Machine-learning estimates, not calculations

estimated HSE06 predicts that the Zn–Na complex (Zn_Ga–Na_Ga) in beta-Ga2O3 (No. 12) has a complex binding energy (energy cost of separating the pair) for Na_Ga^- + Zn_Ga^- -> (Na_Ga-Zn_Ga)^2- of -0.03 eV.
estimated HSE06 gives As on Si's site next to interstitial Mn in 4H-SiC (P63mc) a complex binding energy (energy cost of separating the pair) for neutral pair from neutral constituents of 0.59 eV.
ML-predicted HSE06 gives the Ti–Na complex (Ti_Sn–Na_Sn) in rutile SnO2 (No. 136) a complex binding energy (energy cost of separating the pair) for Fermi energy at the valence band edge of 0.76 eV.
ML-HSE06 gives the Ta–Si complex (Ta_Ge–Si_Ge) in rutile GeO2 (No. 136) a complex binding energy (energy cost of separating the pair) for Fermi energy at mid-gap of 0.11 eV.
ML-predicted HSE06 predicts that the F–Si complex (F_i–Si_Mo) in 2H-MoS2 has a complex binding energy (energy cost of separating the pair) for Si_Mo^0 + F_i^- -> (Si_Mo-F_i)^- of 0.44 eV.
ML-estimated HSE06 predicts that the K–P complex (K_i–P_O) in alpha-quartz SiO2 (No. 154) has a complex binding energy (energy cost of separating the pair) for P_O^+ + K_i^+ -> (P_O-K_i)^2+ of -0.66 eV.
ML-estimated HSE06 gives I on O's site next to Sr on Zr's site in monoclinic ZrO2 (P21/c) a complex binding energy (energy cost of separating the pair) for I_O^- + Sr_Zr^2- -> (I_O-Sr_Zr)^3- of 0.64 eV.
surrogate HSE06 predicts that the Cu–Cr complex (Cu_i–Cr_i) in monoclinic HfO2 (No. 14) has a complex binding energy (energy cost of separating the pair) for Cr_i^2- + Cu_i^- -> (Cr_i-Cu_i)^3- of 0.35 eV.